the SrTe(100)/RuSi(110) interface was studied in ML-r2SCAN+rVV10 with HSE06 band edges, where its band offset VBM(SrTe) − VBM(RuSi) equals -0.93 eV. Within ML-r2SCAN+rVV10 with HSE06 band edges, the BaO(100)/SrNb$_2$O$_6$(010) interface is found to have a band offset VBM(BaO) − VBM(SrNb$_2$O$_6$) of 1.43 eV. the Ar(111)/GeSe(100) interface was studied in ML-r2SCAN+rVV10 with HSE06 band edges, where its band offset VBM(Ar) − VBM(GeSe) equals -6.01 eV. Within ML-r2SCAN+rVV10 with HSE06 band edges, the NaBr(110)/Ba$_2$Bi$_2$O$_5$(100) interface is found to have a band offset VBM(NaBr) − VBM(Ba$_2$Bi$_2$O$_5$) of -1.31 eV. Within ML-r2SCAN+rVV10 with HSE06 band edges, the ScPdSb(100)/Ba$_2$ZrO$_4$(001) interface is found to have a band offset VBM(ScPdSb) − VBM(Ba$_2$ZrO$_4$) of 3.08 eV. the SrTiO$_3$(110)/rhombohedral Al$_2$O$_3$(01-12) interface was studied in ML-r2SCAN+rVV10 with HSE06 band edges, where its band offset VBM(SrTiO$_3$) − VBM(Al$_2$O$_3$) equals 0.24 eV. Within ML-r2SCAN+rVV10 with HSE06 band edges, the CuAlS$_2$(101)/SiGe(110) interface is found to have a band offset VBM(CuAlS$_2$) − VBM(SiGe) of -1.28 eV. Within ML-r2SCAN+rVV10 with HSE06 band edges, P4/nmm LaOCl(001) on Pna21 BeSiN2(010) is found to have a band offset VBM(LaOCl) − VBM(BeSiN$_2$) of -1.02 eV. the NaBr(100)/PdSe$_2$(001) interface was studied in ML-r2SCAN+rVV10 with HSE06 band edges, where its band offset VBM(NaBr) − VBM(PdSe$_2$) equals -1.95 eV. the SnS(100)/SiC(110) (F-43m) interface was studied in ML-r2SCAN+rVV10 with HSE06 band edges, where its band offset VBM(SnS) − VBM(SiC) equals 0.88 eV. Pm-3m SrZrO3(100) on I-42d CuAlS2(110) was studied in ML-r2SCAN+rVV10 with HSE06 band edges, where its band offset VBM(SrZrO$_3$) − VBM(CuAlS$_2$) equals -1.82 eV. Within ML-r2SCAN+rVV10 with HSE06 band edges, the CuGaSe$_2$(101)/InGaAs$_2$(100) [zincblende (110)] interface is found to have a band offset VBM(CuGaSe$_2$) − VBM(InGaAs$_2$) of -0.33 eV.